All values below are estimates from a machine-learned model of what the named method would give, not calculations or measurements. Some random noise has been added.

Here the best-site segregation energy for the VGe₂/Si (001) interface with chromium at an interstitial site (remark: an idealized interface) is given by ML-r2SCAN as -1.6 eV.
System: Zn_i-F_Si in silicon; functional: ML-HSE06; pairing energy for neutral defects (energy cost of separating the pair): 3.6 eV.
Based on ML-r2SCAN, the solute segregation energy (energy with the dopant at its preferred interface site less that with it in the semiconductor) for tin on the Si sublattice at the interface that Si (001) forms with HfGe (remark: an idealized interface) is estimated at -0.83 eV.
ML-HSE06 predicts the complex binding energy (positive if bound) for neutral pair from neutral constituents for the O_{i}–Ge_{Be} center in wurtzite beryllium monoxide (P6_3mc) to be about 3.8 eV.
Question: For Zn on C's site next to interstitial Mn in C (Fd-3m), what is the binding energy of the complex (neutral pair from neutral constituents, > 0 is attractive) in ML-HSE06? Answer: about 6.5 eV.
Within ML-HSE06, the binding energy (energy released on pairing) for neutral pair from neutral constituents for interstitial Ag next to interstitial Ni in zinc-blende SiGe (F-43m, an ordered alloy) comes to 0.8 eV.
We report the ML-HSE06 Eb (positive if bound) for neutral pair from neutral constituents for the Be-Ru pair (Be_Ge–Ru_i) in zinc-blende Si0.5Ge0.5 (F-43m, alloy with ordered site occupancy) as 1.7 eV.
If you need the energy of segregation (dopant at the optimal interface site minus dopant in the semiconductor) for carbon on the Ge sublattice at the Ge (001) face beneath a layer of amorphous Al₀.₈Y₀.₂O₁.₅ (remark: an idealized interface; a learned potential made the glass), ML-r2SCAN gives -0.78 eV.
Going by ML-r2SCAN, the work of adhesion (energy per area to part the interface into relaxed surfaces, leaving the impurity where the energy is lower) for Ag (111) on Ti₅Si₃ (101̄0) (Mn5Si3 type) with nitrogen at an areal density of 8.6 nm^-2 where the two meet (remark: not checked against measurements) should be 1.2 J m⁻².
Checked the ML-r2SCAN film-substrate work of separation (including relaxation, with the impurity remaining on the surface where it is more stable) for Sn (100) in contact with MoB (110) (α-MoB type) across an interface containing 6.3e14 atoms/cm² of chlorine (remark: not checked against measurements) and got 0.1 J m⁻².
At the ML-HSE06 level, the pair binding energy (neutral charge states, negative if unbound) for a defect pair in 1L-WSe₂ with a single beryllium atom replacing W next to bromine on the Se sublattice is 2.2 eV.
The ML-r2SCAN functional places the segregation energy (minimum dopant energy over interface sites minus its energy within the semiconductor) for substitutional carbon at the junction of Pd and Si (111) (remark: an idealized interface) at -0.69 eV.
Turning to the 1NN complex of a vacant S site with one manganese atom in place of a host Mo atom in 1L-MoS₂, the ML-HSE06 neutral-pair binding energy (positive when the pair is more stable than its separate neutral parts) amounts to 2.1 eV.
